Output of a DFT surrogate for real and hypothetical materials.

Compound	Symmetry	Method	Poisson ratio
ScIr2Sn2	I4/mmm	ML-r²SCAN	0.38
LiY2In3Te9	Cmcm	ML-r²SCAN+rVV10	0.29
CoAuTe4	C2/m	ML-r²SCAN	0.25
Ag5InF8	I-4m2	ML-r²SCAN	0.44
Ba5Fe4O10F2	P-1	ML-r²SCAN	0.30
CdGaCl4	P-1	ML-r²SCAN+rVV10	0.28
Ba5Ta3Mn4Cu6O32	P4_1	ML-r²SCAN+U	0.28
TiZnGa2	P4/mmm	ML-r²SCAN	0.23
K3MnN3	P6_3/m	ML-r²SCAN	0.26
Zr22Ta2Si15C15	P-6m2	ML-r²SCAN+rVV10	0.23
Mn2Al2O7	P-6	ML-r²SCAN+U	0.28
Cu3Mn(AsO4)4	Pm	ML-r²SCAN+U	0.22
La2CuSb7	P4mm	ML-r²SCAN	0.32
Hg2MgTe3	Cmc2_1	ML-r²SCAN+rVV10	0.36
Ca3Co4In2Ga2	P-3m1	ML-r²SCAN	0.28
PdS6I2	P-1	ML-r²SCAN+rVV10	0.27
ordered La3NiTe1.5Se0.5	C2/m	ML-r²SCAN+rVV10	0.30
La2OSeF2	R-3m	ML-r²SCAN	0.29
Y2Pt4HfAl3	P-4m2	ML-r²SCAN	0.39
CaSc4Zn6Ag4Sn6Pt2	Cmmm	ML-r²SCAN	0.31
Sc3Ni2PdAl3	P-62m	ML-r²SCAN	0.36
NiIrF6	R-3	ML-r²SCAN+U	0.21
MnAg7	Fm-3m	ML-r²SCAN	0.35
LuNb(PO4)2(SO4)	Cc	ML-r²SCAN	0.30